Learned estimates of DFT results for real and hypothetical materials.

Formula; Space group; System; Theory; Remark; Result
Ti3SnO8; Immm; V on Ti's site; an ML model of the study of a defect (r2SCAN, against HSE06's band edges); further charges may be stable; defect formation energy E_f (EF at midgap, most favorable chemical potentials) -0.13 eV
rhombohedral RbNa2Au3P2; #166; substitutional Sc on the Na site, at the chemical potential limit most favorable to the defect; ML-r2SCAN with HSE06 band edges; further charges may be stable; energy of defect formation with the Fermi level at the gap centre 1.54 eV
Sr2Rh3O8; C2/m; oxygen self-interstitial (O(i)), growth conditions most conducive to defect formation; ML-r2SCAN with HSE06 band edges; further charges may be stable; energy of defect formation with the Fermi level at the gap centre 1.70 eV
Sn2SeS; P2_1/m; selenium-on-sulfur antisite defect (Se(S)), growth conditions most conducive to defect formation; ML-r2SCAN+rVV10 with HSE06 band edges; further charges may be stable; energy of defect formation with the Fermi level at the gap centre 0.03 eV
Ag2Al2Se3O; C2; vacancy on the silver sublattice (V(Ag)), growth conditions most conducive to defect formation; ML-r2SCAN with HSE06 band edges; further charges may be stable; energy of defect formation with the Fermi level at the gap centre 0.16 eV
BaSbO2F; Cmcm; vacancy on the oxygen sublattice (V(O)), growth conditions most conducive to defect formation; ML-r2SCAN with HSE06 band edges; further charges may be stable; energy of defect formation with the Fermi level at the gap centre 1.63 eV
Al2GeTe; I-42d; Zn on Al's site, in the growth that favours it most; ML-r2SCAN+rVV10 with HSE06 band edges; further charges may be stable; energy of defect formation with the Fermi level at the gap centre 0.44 eV
BaO (baria); P6_3/mmc; potassium atom occupying a barium lattice site (K(Ba)), growth conditions most conducive to defect formation; ML-r2SCAN with HSE06 band edges; further charges may be stable; energy of defect formation with the Fermi level at the gap centre -0.78 eV
NASICON-type RbSn2(PO4)3; -; chlorine atom occupying an oxygen lattice site (Cl(O)), growth conditions most conducive to defect formation; ML-r2SCAN with HSE06 band edges; further charges may be stable; energy of defect formation with the Fermi level at the gap centre 1.20 eV
GaS (gallium monosulfide); R-3m; hydrogen atom occupying a sulfur lattice site (H(S)), growth conditions most conducive to defect formation; ML-r2SCAN+rVV10 with HSE06 band edges; further charges may be stable; energy of defect formation with the Fermi level at the gap centre 1.68 eV
Sr2SnO4 (distrontium stannate); I4/mmm; tin self-interstitial (Sn(i)), growth conditions most conducive to defect formation; ML-r2SCAN with HSE06 band edges; further charges may be stable; energy of defect formation with the Fermi level at the gap centre 3.44 eV
Al2SiO5; P-1; chlorine interstitial (Cl(i)); an ML model of the study of a defect (r2SCAN, against HSE06's band edges); further charges may be stable; defect formation energy E_f (EF at midgap, most favorable chemical potentials) 8.17 eV